| Crystal | Symmetry | System | Functional | Remark | Result |
|---|---|---|---|---|---|
| InAs/AlAs0.0625Sb0.9375 on GaSb(001) | - | - | ML-HSE06 + spin-orbit coupling | this method failed a lab check | CBO (AlAs<sub>0.0625</sub>Sb<sub>0.9375</sub> relative to InAs) 1.40 eV |
| RuAu<sub>5</sub>As<sub>6</sub>Sb<sub>6</sub>(10-10) slab | P-3 | - | ML-RPBE | - | E<sub>ads</sub> of COOH (RPBE) -0.27 eV |
| Sr2BiInSe5 | Cmc21 | - | ML-r2SCAN+rVV10 | - | shear elastic modulus 22.3 GPa |
| Nb<sub>4</sub>Cu<sub>9</sub>AgSe<sub>16</sub>(0001) slab | P6<sub>3</sub>/mmc | - | ML-r2SCAN+rVV10 | - | surface energy 0.35 J m-2 |
| Y6Ge2AsTe3 | C2/m | - | ML-r2SCAN+rVV10 | - | E<sub>form</sub> -1.56 eV/atom |
| AgBr (100)/CdO (100) heterostructure | - | - | ML-r2SCAN+rVV10 with HSE06 band edges | - | VBO (AgBr relative to CdO) 0.57 eV |
| Na<sub>2</sub>MnP<sub>2</sub>S<sub>6</sub>(10-2) slab | P2<sub>1</sub>/c | from the bulk band edges | ML-r2SCAN+rVV10 | - | ionization potential (IP) 5.42 eV |
| SrTiO<sub>3</sub> (100)/LaTaO<sub>4</sub> (100) heterostructure | - | - | ML-r2SCAN+rVV10 with HSE06 band edges | - | VBO (SrTiO<sub>3</sub> relative to LaTaO<sub>4</sub>) 0.49 eV |
| SrPt(VS)<sub>4</sub>·4H<sub>2</sub>O | C2/c | - | ML-r2SCAN+rVV10 | - | CBM effective mass 3.4 m0 |
| interface of BaGe<sub>0.25</sub>Ti<sub>0.75</sub>O<sub>3</sub> with CaSnO<sub>3</sub> grown on BiAlO<sub>3</sub>(001) | - | - | an ML model of a dielectric-dependent hybrid + spin-orbit coupling | this method failed a lab check | VBO (BaTi<sub>0.75</sub>Ge<sub>0.25</sub>O<sub>3</sub> relative to CaSnO<sub>3</sub>) 0.99 eV |
| InGeSiP | P4<sub>2</sub>/mnm | - | ML-r2SCAN+rVV10 | - | E<sub>form</sub> -0.08 eV/atom |
| LaBeC3 | P4/mbm | - | ML-r²SCAN | - | B<sub>0</sub> 140 GPa |
| Rb<sub>3</sub>Gd(PO<sub>4</sub>)<sub>2</sub> | P-3m1 | - | ML-r²SCAN | - | E<sub>form</sub> -2.76 eV/atom |
| film of YH<sub>2</sub> (110) on cubic La (111) | - | - | ML-r2SCAN+rVV10 | this method failed a lab check | work of separation 1.44 J m-2 |
| Ta<sub>2</sub>Mo<sub>6</sub>Ir<sub>6</sub>W | P4mm | - | ML-r²SCAN | - | B<sub>0</sub> 311 GPa |
| Zr<sub>9</sub>Sc<sub>6</sub>AgO<sub>32</sub> | P2<sub>1</sub>/c | - | ML-r²SCAN | - | CBM effective mass 6.8 m0 |
| SnS (100)/Cu<sub>3</sub>VSe<sub>4</sub> (110) heterostructure | - | - | ML-r2SCAN+rVV10 with HSE06 band edges | - | VBO (SnS relative to Cu<sub>3</sub>VSe<sub>4</sub>) -0.09 eV |
| interface of In<sub>0.5625</sub>Al<sub>0.375</sub>Ga<sub>0.0625</sub>As with Ga<sub>0.375</sub>In<sub>0.625</sub>As grown on InP(001) | - | - | ML-HSE06 + spin-orbit coupling | this method failed a lab check | CBO (In<sub>0.625</sub>Ga<sub>0.375</sub>As relative to In<sub>0.5625</sub>Al<sub>0.375</sub>Ga<sub>0.0625</sub>As) -0.43 eV |
| SrLaZn2 | P4/mmm | (201) surface | ML-r²SCAN | - | surface energy 0.80 J m-2 |
| Si (111) contacted by EuSi<sub>2</sub> | - | - | ML-r2SCAN with HSE06 band edges | this method failed a lab check | electron Schottky barrier 0.54 eV |
| amorphous SiO<sub>2</sub>/HfO<sub>2</sub> gate stack with 75% Po–25% Rb oxide dipole layer | - | - | ML-r²SCAN | a learned potential made the glass; this method failed a lab check; the HfO2 is largely crystalline | ΔV<sub>th</sub> -1.218 V |
| Mg<sub>2</sub>Ge<sub>2</sub>P<sub>2</sub>Te | R-3m | - | ML-r2SCAN+rVV10 | - | E<sub>form</sub> -0.39 eV/atom |
| Sc<sub>8</sub>BGa<sub>2</sub>(01-12) slab | R3 | - | ML-r²SCAN | - | surface energy 1.33 J m-2 |
| NaAlSe<sub>2</sub> | Cc | antisite Se on the Al sublattice | ML-r2SCAN+rVV10 with HSE06 band edges | further charges may be stable | charge-state transition level (1-/0) referenced to the VBM 1.39 eV |
| Mn4B6O12Te | I-43m | (211) surface, from the bulk band edges | ML-HSE06 | - | ionization potential (IP) 7.13 eV |
| ordered Zn<sub>0.5</sub>Hg<sub>0.5</sub>SiAs<sub>2</sub> | I-4 | - | ML-r²SCAN | - | isotopically pure average lattice thermal conductivity at 300 K (r2SCAN, BTE) 4.8 W/(m K) |
| amorphous Ge38Sb20Te42 | - | - | ML-r2SCAN+rVV10 | a learned potential made the glass | elastic modulus 30.0 GPa |
| AgTaS<sub>3</sub>(22-1) slab | Cc | from the bulk band edges | ML-HSE06 | - | ionization potential (IP) 6.28 eV |
| Mg<sub>3</sub>InAu<sub>2</sub>Br<sub>9</sub> | P-1 | - | ML-r²SCAN | - | high-frequency dielectric constant 3.91 |
| BiAlO<sub>3</sub>(120) slab | Pna2<sub>1</sub> | - | ML-RPBE | - | E<sub>ads</sub> of CH<sub>3</sub> (RPBE) 0.91 eV |
| ordered Ta<sub>2</sub>Ga<sub>0.5</sub>Al<sub>0.5</sub> | P4/mcc | - | ML-r²SCAN | - | intrinsic resistivity at 300 K 40.2 μΩ cm |
| Sr3NiO4 | Pm-3m | (111) surface | ML-r²SCAN | - | meta-GGA (r2SCAN) adsorption energy for *H -1.14 eV |